crystal, space group, system, functional, remark, result
non-crystalline Cu0.78Y0.15Ti0.07, -, -, ML-r²SCAN, a learned potential made the glass, formation energy per atom -0.07 eV atom⁻¹
C8H11Cl2NPtSe, "P-1, no. 2", -, ML-r2SCAN+rVV10, -, electron effective mass m* 4.0 m_e
a-AlLaO3 deposited on 1L-WS2, -, -, ML-r2SCAN with hybrid band edges, a learned potential made the glass; this method failed a lab check, conduction-band offset ΔEc (AlLaO3 relative to WS2) 3.04 eV
Ta0.44La0.39Hf0.17O2.02 glass, -, -, ML-r2SCAN with HSE06's shift, a learned potential made the glass; this method failed a lab check, estimated Tauc gap 5.05 eV
Ti6Ga2C, P-62m, "Ga and C on each other's sites, charge: 0", ML-r²SCAN, -, energy required to interchange two atoms on nearby lattice sites 2.43 eV
V7In2NiO21, "Pccn, no. 56", -, ML-r2SCAN+U, -, electron effective mass m* 9.1 m_e
Cu5Mn (10-3), "P2_1, no. 4", -, ML-RPBE, -, DFT (RPBE) adsorption energy for H* -0.20 eV
Ta5CN4, "P6_3/mmc, no. 194", -, "ML-r2SCAN, quasi-harmonic to first order", -, αV/3 at room temperature (r2SCAN) 4.7 ppm/°C
As0.42Se0.33Bi0.19Ga0.06 glass, -, -, ML-r2SCAN+rVV10, a learned potential made the glass, ρ 5.51 g/cm3
B2O2S, I4/mmm, "(001) surface, from the bulk band edges", ML-r²SCAN, -, ionization potential 7.08 eV
VO2, I41/a, -, "ML-r2SCAN, quasi-harmonic to first order", -, αV/3 at room temperature (r2SCAN) 5.0 ppm/°C
Ni(111) on Si-ended W5Si3(110) (W5Si3 structure), -, -, ML-r2SCAN+rVV10, this method failed a lab check, ideal work of separation (W_sep) 4.00 J/m2
cobalt containing dissolved barium at 600 kelvin, -, -, ML-r²SCAN, -, free energy change per solute atom on segregation from the bulk to grain boundaries -2.21 eV
Mn2GaO2(AlO3), "C2/m, no. 12", -, ML-r2SCAN+U, -, elastic shear modulus 58 GPa
Ca14Mg2Al5Ag28Pd21, I-4m2, -, ML-r²SCAN, -, enthalpy of formation -0.45 eV atom⁻¹
HfTi2C3, Immm, (010) surface, an ML model of the study of adsorption in HSE06 (starting from r2SCAN's structures), -, energy of hydrogen adsorption with the Heyd–Scuseria–Ernzerhof (HSE06) functional -0.82 eV
two-layer HfNi2Te2, -, -, ML-r2SCAN+rVV10, this method failed a lab check, interfacial work of separation 0.368 J/m2
amorphous Sb19Te32Se49, -, -, ML-r2SCAN+D3, a learned potential made the glass, formation energy per atom -0.03 eV atom⁻¹
BaIr2 (111), "Fd-3m, no. 227", -, ML-r2SCAN+rVV10, -, E_vac − EF 2.15 eV
Zr4InSbN2, P-6m2, -, ML-r²SCAN, -, estimated energy gap 0.00 eV
Pt4S, P-421c, (112) surface, ML-r²SCAN, -, S adsorption energy (r2SCAN) -1.76 eV
Si0.75Ge0.25/Si0.5Ge0.375Sn0.125 on Si(001), -, -, ML-HSE06 with spin–orbit coupling, this method failed a lab check, barrier height for electrons going from Si0.75Ge0.25 to Si0.5Ge0.375Sn0.125 0.01 eV
Ba0.57Ga0.43O1.21 glass, -, -, ML-r2SCAN with HSE06's shift, a learned potential made the glass; this method failed a lab check, estimated Tauc gap 4.05 eV
BaSrNbHS6, "P1, no. 1", -, ML-HSE, -, estimated energy gap 2.34 eV